Output of a DFT surrogate for real and hypothetical materials (not calculations).

Calculations on a vacancy on the As sublattice in Ca$_{3}$Ga$_{2}$As$_{4}$ (C2/c) (optimal growth conditions for forming the defect) with ML-r2SCAN with HSE06 band edges (remark: further charges may be stable) yield a formation energy with Fermi level in mid gap of 1.80 eV.
With ML-r2SCAN+rVV10, we obtain for Mg$_{3}$CdGa$_{4}$Sn$_{4}$As$_{12}$ (P1) a mean lattice thermal conductivity with one isotope of each element at 300 K by the Boltzmann equation in r2SCAN of 9.4 W/(m K).
Calculations on amorphous Si94Mg6 oxynitride with 19% N with ML-r2SCAN+rVV10 (remark: a learned potential made the glass) yield a formation energy of -2.52 eV/atom.
Calculations on Mg$_{2}$Ta$_{2}$Mo$_{2}$O$_{9}$ (P2$_{1}$/c) with ML-r2SCAN yield a hole mass of 5.0 m_e.
With ML-PBEsol+SOC, we obtain for La$_{8}$Sc$_{4}$Si$_{9}$ (I-43d) a resistivity at 300 K of 210 μΩ cm.
With ML-HSE06, we obtain for SrTl$_{2}$ZrCl$_{8}$ (P-1) an estimated band gap of 3.97 eV.
Calculations on V$_{2}$RuGa (F-43m) with ML-r2SCAN yield a resistivity at 300 K of 58 μΩ cm.
Calculations on amorphous Si59La21Mg20 oxynitride with 38% N with an ML model of a learned potential yield a density of 3.79 g/cm³.
Calculations on amorphous Te$_{0.47}$W$_{0.29}$Se$_{0.24}$ with ML-r2SCAN+rVV10 (remark: a learned potential made the glass) yield a formation energy of -0.18 eV/atom.
With ML-r2SCAN with HSE06 band edges, we obtain for a ScPd/6H-SiC(000-1) stack (remark: this method failed a lab check) an electron barrier of 1.51 eV.
Calculations on monolayer SnS2 on Cd(10-10) with ML-r2SCAN+rVV10 yield a unrelaxed work of separation of 0.50 J/m².
With ML-r2SCAN+rVV10, we obtain for the (20-3) surface of BiSbTe4 (Cm) a surface energy of 0.30 J/m2.
With ML-r2SCAN+rVV10, we obtain for orthorhombic AlInN$_{2}$(100) [wurtzite (11-20)] deposited on cubic TiN(100), fit 2 (remark: this method failed a lab check) a work of separation of 1.98 J/m².
Calculations on Fm-3m ScSb(100) on P-43m Cu3TaSe4(110) with ML-r2SCAN+rVV10 (remark: this method failed a lab check) yield a work of separation of 0.71 J/m².
With ML-HSE06, we obtain for Rb$_{2}$MgSnBr$_{6}$ (Fm-3m) an estimated band gap of 3.08 eV.
With ML-HSE06, we obtain for an Ag self-interstitial in Ag$_{2}$SiS$_{3}$ (P2$_{1}$/c) (remark: further charges may be stable) a transition level above valence band (+1/0) of 2.37 eV.
With ML-RPBE, we obtain for the (112) surface of MgCuAs (Pnma) an adsorption energy of S by RPBE of -0.74 eV.
With ML-r2SCAN, we obtain for Bi$_{8}$O$_{13}$ (P1) an estimated band gap of 1.70 eV.
Calculations on P-4m2 AlGaAs2(100) [zincblende (110)] on Fd-3m PrPt2(100) with ML-r2SCAN+rVV10 (remark: this method failed a lab check) yield a work of separation of 2.03 J/m².
Calculations on single-layer MoSe$_{2}$/VTe$_{2}$ with ML-r2SCAN+rVV10 yield a unrelaxed work of separation of 0.30 J/m².
Calculations on CsRb$_{6}$Li$_{2}$Sn$_{4}$I$_{17}$ (Imm2) with ML-r2SCAN+rVV10 yield a hole mass of 0.223 m_e.
With ML-HSE06, we obtain for the (1 0 0) face of Sn$_{2}$MoO$_{5}$ (P2$_{1}$/c) (from the bulk band edges) an ionization potential of 6.24 eV.
With ML-r2SCAN, we obtain for the (100) surface of Na2PdWO4 (P-42m) an ionization potential of 3.24 eV.
Calculations on Al0.25Ga0.75As0.5625Sb0.4375/In0.25Ga0.75As0.75Sb0.25 on GaSb(001) with ML-HSE06+SOC (remark: this method failed a lab check) yield a hole barrier from the first layer into the second of -0.03 eV.